# Estimates from a network trained on simulations for real and hypothetical materials (not calculations)

amorphous As₃₉Sb₁₅Te₄₆ / ML-HSE06 (remark: a learned potential made the glass) / predicted gap without tail states: 1.3 eV
amorphous Si₁₀As₃₁S₅₉ / ML-r2SCAN+D3 (remark: a learned potential made the glass) / predicted gap without tail states: 2.3 eV
amorphous Ge₃₁Sb₇Te₆₂ / ML-HSE06 (remark: a learned potential made the glass) / predicted gap without tail states: 1.2 eV
amorphous Sb65Ta25Y10 oxynitride with 18% N / ML-HSE06 (remark: a learned potential made the glass) / predicted gap with tail states: 3.2 eV
amorphous Si77Y23 oxynitride with 35% N / ML-HSE06 (remark: a learned potential made the glass) / predicted gap with tail states: 4.5 eV
amorphous Sb48Se52 / ML-HSE06 (remark: a learned potential made the glass) / predicted gap without tail states: 1.6 eV
amorphous Ge24S60Se16 / ML-r2SCAN+D3 (remark: a learned potential made the glass) / predicted gap without tail states: 2.3 eV
amorphous La49Y43As8 oxide / ML-r2SCAN (remark: a learned potential made the glass) / predicted gap with tail states: 3.7 eV